Estimated by a model fitted to DFT

{"compound": "cubic BAs", "space_group": "F-43m", "system": "N on As's site next to Y on B's site", "method": "surrogate HSE06", "binding energy (positive if they attract) (between neutral defects) [eV]": 1.35}